SiSe$_2$(110) [Ibam] covered by Mo$_5$Si$_3$(100) [I4/mcm], coincidence cell 4 by ML-r2SCAN+rVV10 with HSE06 band edges (remark: this method failed a lab check) -> Schottky barrier height for electrons 0.67 eV
C$_6$Si$_2$F$_4$(1 0 -1) slab (space group P2$_1$/c, no. 14) by ML-r2SCAN+rVV10 -> γ$_{surf}$ 0.16 J m-2
SrLa$_2$Bi$_9$ (space group P4/mmm, no. 123) by ML-r2SCAN+rVV10 -> bulk modulus B$_0$ 55 GPa
6H SiC(10-10) covered by TbMg(100) [Pm-3m] by ML-r2SCAN+rVV10 with HSE06 band edges (remark: this method failed a lab check; 4f levels left out) -> Schottky barrier height for electrons 1.51 eV
In0.1875Ga0.8125As/Al0.9375Ga0.0625As on GaAs(001) by ML-HSE06 with spin–orbit coupling (remark: this method failed a lab check) -> barrier height for electrons going from In$_{0.1875}$Ga$_{0.8125}$As to Al$_{0.9375}$Ga$_{0.0625}$As 0.33 eV
Mg2Ni9Sn7 (space group P-3m1) by ML-PBEsol -> bulk modulus B$_0$ 126 GPa
Si$_6$MoW$_2$ (space group R-3m, no. 166) by ML-r²SCAN (remark: without LO-TO splitting) -> highest Γ-point phonon frequency 461 1/cm
La3Ti4Cu3Bi5S4 (space group C2/m) by ML-r2SCAN+rVV10 -> predicted E$_g$ 0.00 eV
Nb$_3$Sb$_2$Te$_5$ (space group I-43m, no. 217), I replacing Te by ML-HSE06 (remark: further charges may be stable) -> (+/0) donor level above the valence band 1.24 eV
Si0.96875Ge0.03125/In0.125Al0.875As0.9375Sb0.0625 on Si0.71875Ge0.28125(001) by ML-HSE06 with spin–orbit coupling (remark: this method failed a lab check) -> barrier height for holes going from Si$_{0.96875}$Ge$_{0.03125}$ to In$_{0.125}$Al$_{0.875}$As$_{0.9375}$Sb$_{0.0625}$ -0.11 eV
bilayer LuOBr by ML-r2SCAN+rVV10 (remark: this method failed a lab check) -> W$_{sep}$ 0.272 J m-2
SrB$_2$Se$_4$ (space group Cccm, no. 66) by ML-r²SCAN -> hole effective mass m$_p$* 0.70 m_e